Learned estimates of DFT results for real and hypothetical materials (not simulated directly)

Q: What does ML-r2SCAN meta-GGA give for Mg6In6GeAu (P-3m1)?
A: The ωp is 6.57 eV.

Q: What does ML-HSE06 hybrid DFT give for the (012) facet of Ti2Sn2GeO10 (Pca21) (from the bulk band edges)?
A: The ionization potential (IP) is 8.73 eV.

Q: What does ML-r2SCAN meta-GGA give for Na6O(PO4)I (F-43m)?
A: The effective mass of electrons is 0.42 m_0.

Task: estimate the ML-r2SCAN+rVV10 result for the Mg_La–La_Mg double antisite in LaMg3As3 (Pnma) (charge: 0).
Answer: site-exchange energy for two neighboring atoms 1.80 eV